Estimated by a model fitted to DFT

We ran ML-predicted hybrid DFT (HSE06) on a complex of sulfur on the oxygen site and a vanadium interstitial defect in polar orthorhombic hafnium(IV) oxide in Pca2₁ and found that its binding energy of the complex (positive if bound) for S_O (q = 0) + vanadiumᵢ (q = +2) → (S_O–vanadiumᵢ) (q = +2) is 0.35 eV.

We ran ML-predicted HSE06 on Na in place of one In atom paired with a Si_In substitution in CuAu-I ordered InGaAs2 (an ordered alloy) and found that its binding energy (attraction positive) for Na_In(-1) + Si_In(+1) → Na_In–Si_In(0) is 0.53 eV.

When In on the B sublattice immediately neighbouring a single Si atom replacing B in bulk hexagonal BN is calculated with surrogate HSE06 (remark: shallow levels aren't counted), the thermodynamic 0/-1 level above the valence band is 3.59 eV.

We ran surrogate HSE06 on a complex of the Sn_Si substitutional defect and Cl substituting for C at nearest-neighbour separation in 4H-SiC and found that its binding energy (positive if they attract) (Cl_C(+1) + Sn_Si(0) → Cl_C–Sn_Si(+1)) is 0.42 eV.

When interstitially diffusing Si in the +4 charge state in zinc-blende GaP is calculated with estimated HSE06, the migration barrier is 2.02 eV.

We ran ML-estimated r2SCAN on Ca interstitial in charge state +2 in zinc-blende BAs and found that its migration barrier is 1.93 eV.

We ran ML-HSE06 on mobile interstitial Au, q = -1 in Si in Fd-3m (diamond-cubic) and found that its migration barrier is 0.61 eV.

When Ca on Si's site next to Si on N's site in β-Si3N4 is calculated with ML-predicted HSE06, the complex binding energy for total charge +1 is 4.27 eV.